# Properties predicted by machine learning

We ran ML-r2SCAN+rVV10 with HSE06 band edges on a film of R-3m TlErS2(0001) on Fm-3m Cs2SnCl6(100) (remark: 4f levels left out) and found that its valence band offset (TlErS2 relative to Cs2SnCl6) is 3.10 eV.

When a film of Cmcm BaPdS2(010) on C2221 Y3TaO7(100) is calculated with ML-r2SCAN+rVV10 with HSE06 band edges, the valence band offset (BaPdS2 relative to Y3TaO7) is 1.79 eV.

When a film of Fm-3m BaTe(100) on P63/mmc MoSe2(0001) is calculated with ML-r2SCAN+rVV10 with HSE06 band edges, the valence band offset (BaTe relative to MoSe2) is 0.56 eV.

When a film of Fm-3m Cs2ZrCl6(110) on P42/mnm Bi2MgO6(110) is calculated with ML-r2SCAN+rVV10 with HSE06 band edges, the valence band offset (Cs2ZrCl6 relative to Bi2MgO6) is 0.12 eV.

We ran ML-r2SCAN+rVV10 with HSE06 band edges on a film of P63mc AlN(11-20) on P63/mmc MoSe2(0001), coincidence cell 2 and found that its valence band offset (AlN relative to MoSe2) is -1.33 eV.

When a film of F-43m AlSb(100) on P63mc CdS(11-20) is calculated with ML-r2SCAN+rVV10 with HSE06 band edges, the valence band offset (AlSb relative to CdS) is 1.56 eV.

When Fm-3m RbCl(100) on P21/c Ba2TiO4(10-1) is calculated with ML-r2SCAN+rVV10 with HSE06 band edges, the valence band offset (RbCl relative to Ba2TiO4) is -1.04 eV.

When a film of Cmcm Ta3N5(110) on Fddd SrAu2As4(001) is calculated with ML-r2SCAN+rVV10 with HSE06 band edges, the valence band offset (Ta3N5 relative to SrAu2As4) is -1.61 eV.

When Fm-3m Cs2ZrCl6(110) on F-43m TiNiSn(100), fit 2 is calculated with ML-r2SCAN+rVV10 with HSE06 band edges, the valence band offset (Cs2ZrCl6 relative to TiNiSn) is -4.02 eV.

We ran ML-r2SCAN+rVV10 with HSE06 band edges on R-3m KLaTe2(11-20) on F-43m SiC(100), fit 2 and found that its valence band offset (KLaTe2 relative to SiC) is 0.40 eV.

When a film of F-43m BP(100) on P6322 BaAl2O4(0001) is calculated with ML-r2SCAN+rVV10 with HSE06 band edges, the valence band offset (BP relative to BaAl2O4) is 3.78 eV.

We ran ML-r2SCAN+rVV10 with HSE06 band edges on I-42d CaGeN2(001) on F-43m ZnTe(110) and found that its valence band offset (CaGeN2 relative to ZnTe) is -0.91 eV.

We ran ML-r2SCAN+rVV10 with HSE06 band edges on a film of R-3 NaBiO3(0001) on R-3m KYS2(0001) and found that its valence band offset (NaBiO3 relative to KYS2) is -2.29 eV.

When a film of P63/mmc MoS2(0001) on Pmc21 AlGaN2(100) [wurtzite (11-20)] is calculated with ML-r2SCAN+rVV10 with HSE06 band edges, the valence band offset (MoS2 relative to AlGaN2) is 0.99 eV.

When R-3m LaCuO2(11-20) on Fm-3m Na2Te(110) is calculated with ML-r2SCAN+rVV10 with HSE06 band edges, the valence band offset (LaCuO2 relative to Na2Te) is -0.61 eV.

We ran ML-r2SCAN+rVV10 with HSE06 band edges on a film of I4/mmm CsAuCl3(112) on P2/c InTaO4(110) and found that its valence band offset (CsAuCl3 relative to InTaO4) is 1.23 eV.

We ran ML-r2SCAN+rVV10 with HSE06 band edges on a film of Fm-3m PbSe(110) on F-43m GaAs(110) and found that its valence band offset (PbSe relative to GaAs) is -0.14 eV.

We ran ML-r2SCAN+rVV10 with HSE06 band edges on a film of I41/a CaMoO4(101) on P63/mmc MoTe2(0001) and found that its valence band offset (CaMoO4 relative to MoTe2) is -1.95 eV.

When a film of Pnma BaSi2O5(100) on Pm-3m BaSnO3(100) is calculated with ML-r2SCAN+rVV10 with HSE06 band edges, the valence band offset (BaSi2O5 relative to BaSnO3) is -1.19 eV.

We ran ML-r2SCAN+rVV10 with HSE06 band edges on a film of Pnma Mg2SiO4(100) on Cmce LaOS(110) and found that its valence band offset (Mg2SiO4 relative to LaOS) is -3.14 eV.

We ran ML-r2SCAN+rVV10 with HSE06 band edges on a film of Fm-3m Na2S(110) on F-43m AlP(110) and found that its valence band offset (Na2S relative to AlP) is -1.46 eV.

We ran ML-r2SCAN+rVV10 with HSE06 band edges on a film of Pbca ZnAs(010) on Fd-3m Si(110), coincidence cell 2 and found that its valence band offset (ZnAs relative to Si) is 0.10 eV.

We ran ML-r2SCAN+rVV10 with HSE06 band edges on a film of Fd-3m Ca2Nb2O7(110) on Fd-3m Gd2Ti2O7(110) (remark: 4f levels left out) and found that its valence band offset (Ca2Nb2O7 relative to Gd2Ti2O7) is 1.27 eV.

We ran ML-r2SCAN+rVV10 with HSE06 band edges on a film of Fm-3m CsH(100) on P42/mnm SnO2(100) and found that its valence band offset (CsH relative to SnO2) is 3.32 eV.